| crystal | symmetry | method | transverse sound speed [km/s] |
|---|---|---|---|
| FrMg2 | Fd-3m | ML-DFT-r2SCAN | 1.57 |
| CuMnSbS4 | Imma | ML-DFT-r2SCAN | 2.60 |